Surrogate-model predictions

cubic HfRu (110) on a CrB-type TaB (111) substrate by estimated r2SCAN+rVV10 -> work of separation 4.88 J/m²
P63mc MoN(11-20) on P63/mmc V2AlC(0001) by estimated r2SCAN+rVV10 -> work of separation 5.16 J/m²
bcc V (110) on a tetragonal Sr2TiO4 (001) substrate by estimated r2SCAN+rVV10 (remark: this method failed a lab check: work of separation) -> work of separation 1.57 J/m²
cubic AlAs (100) on a cubic PbS (100) substrate by estimated r2SCAN+rVV10 -> work of separation 1.06 J/m²